ML-r2SCAN meta-GGA gives Au3 Ba1 Be3 Ni3 Si2 (P1) an estimated band-gap energy of 0.00 eV.

ML-r2SCAN meta-GGA predicts that Lu11 Mn1 O25 Y5 (P1) has an estimated band-gap energy of 2.59 eV.

ML-r2SCAN meta-GGA predicts that Nd2CuRhO6 (P4) (remark: 4f levels left out) has an estimated band-gap energy of 0.04 eV.

ML-r2SCAN+rVV10 gives SrIr2As2 (P3221) an estimated band-gap energy of 0.29 eV.